Estimated by a model fitted to DFT

[ML-predicted HSE] monoclinic HfO2 (P2_1/c, monoclinic), complex formed by an interstitial vanadium atom and Hf-site Si: pair binding energy (isolated defects minus complex) for neutral pair from neutral constituents = 1.4 eV